Machine-learning estimates, not calculations

At the estimated r²SCAN+rVV10 level, the Cu2CdSnS4(001)/AgCuS(110) interface shows a work of separation of 0.6 J/m2.
At the estimated r²SCAN+rVV10 level, the hexagonal C(0001)/BaNbO3(100) interface shows a work of separation of 0.97 J/m2.
According to estimated r²SCAN+rVV10, the TaB2(10-12)/CdGeAs2(101) interface (remark: this method failed a lab check: work of separation) has a work of separation of 2.02 J/m2.
According to estimated r²SCAN+rVV10, the Cu(100)/Hf2Te(100) interface has a work of separation of 2.33 J/m2.
At the estimated r²SCAN+rVV10 level, Fm-3m TaN(100) on P63/mmc NbSe2(0001) shows a work of separation of 1.85 J/m2.
According to estimated r²SCAN+rVV10, the Ti9Se2(010)/SiO2(001) [P41212] interface (remark: this method failed a lab check: work of separation) has a work of separation of 2.13 J/m2.
At the estimated r²SCAN+rVV10 level, the InGaAs2(001) [zincblende (100)]/Cu3TaSe4(110) interface shows a work of separation of 0.61 J/m2.
At the estimated r²SCAN+rVV10 level, the Pt(111)/Cu2GeTe3(101) interface shows a work of separation of 2.16 J/m2.
At the estimated r²SCAN+rVV10 level, Pm-3m ThTe(100) on I4/mcm Zr2Ni(110) shows a work of separation of 3.02 J/m2.
According to estimated r²SCAN+rVV10, the BaPd(010)/PtGe2(010) interface has a work of separation of 1.59 J/m2.
According to estimated r²SCAN+rVV10, the TbHg(110)/SrO2(001) interface (remark: this method failed a lab check: work of separation) has a work of separation of 4.19 J/m2.
According to estimated r²SCAN+rVV10, the Be(10-11)/MgGeAs2(110) interface (remark: this method failed a lab check: work of separation) has a work of separation of 1.46 J/m2.
According to estimated r²SCAN+rVV10, the NiAl(110)/LaRu2(110) interface has a work of separation of 3.1 J/m2.
At the estimated r²SCAN+rVV10 level, the Zr3Si(100)/ZrGe2(010) interface shows a work of separation of 3.46 J/m2.
According to estimated r²SCAN+rVV10, the HfTe2(0001)/MgAu(111) interface has a work of separation of 0.76 J/m2.
At the estimated r²SCAN+rVV10 level, Fm-3m YH2(111) on Fm-3m K2Se(111) (remark: this method failed a lab check: work of separation) shows a work of separation of 0.24 J/m2.
According to estimated r²SCAN+rVV10, the NaN3(11-20)/CsCl(110) interface has a work of separation of 0.45 J/m2.
At the estimated r²SCAN+rVV10 level, P21/c Ba3P14(010) on Pmc21 InGaN2(010) [wurtzite (10-10)] shows a work of separation of 1.15 J/m2.
At the estimated r²SCAN+rVV10 level, the Zr(10-10)/NbPd3(112) interface shows a work of separation of 3.95 J/m2.
According to estimated r²SCAN+rVV10, the TiGa3(101)/YAg(110) interface has a work of separation of 2.6 J/m2.
At the estimated r²SCAN+rVV10 level, P4/mmm NbIr(110) on P63/mmc BaAgP(10-10) (remark: this method failed a lab check: work of separation) shows a work of separation of 2.13 J/m2.
According to estimated r²SCAN+rVV10, the Ni2In3(0001)/MoP(0001) interface has a work of separation of 3.26 J/m2.
According to estimated r²SCAN+rVV10, NiAl(110) on LaScO3(010) (orthorhombic perovskite structure) (remark: this method failed a lab check: a work of adhesion's change between two substrates) has a work of separation of 1.5 J/m2.
At the estimated r²SCAN+rVV10 level, Im-3m V(100) on Im-3m Li(110) shows a work of separation of 1.87 J/m2.
According to estimated r²SCAN+rVV10, Fm-3m TiC(100) on Pm-3m NbRh3(110) has a work of separation of 3.26 J/m2.
According to estimated r²SCAN+rVV10, the PrMg(100)/PtCoO2(01-12) interface has a work of separation of 3.57 J/m2.
At the estimated r²SCAN+rVV10 level, Pnma NdBO3(011) on I4/mmm Li2CN2(101) shows a work of separation of 0.93 J/m2.
According to estimated r²SCAN+rVV10, the fcc Co(110)/TaSi2(0001) interface has a work of separation of 4.34 J/m2.
According to estimated r²SCAN+rVV10, the Mo2N(001)/AuI(001) interface (remark: this method failed a lab check: work of separation) has a work of separation of 1.02 J/m2.
At the estimated r²SCAN+rVV10 level, the Pd3Sn(111)/Ag(100) interface shows a work of separation of 2.37 J/m2.
At the estimated r²SCAN+rVV10 level, the Au(110)/Li2PdO2(011) interface (remark: this method failed a lab check: work of separation) shows a work of separation of 1.01 J/m2.
At the estimated r²SCAN+rVV10 level, In(101) on Si2N2O(110) (sinoite type) (remark: this method failed its lab check) shows a work of separation of 1.11 J/m2.